Compound	Symmetry	Theory	Predicted electronic band gap [eV]
W$_3$Ru$_3$Al$_2$	No. 193	ML-r²SCAN	0.00
Au8GeSn2	C2/m	ML-r²SCAN	0.00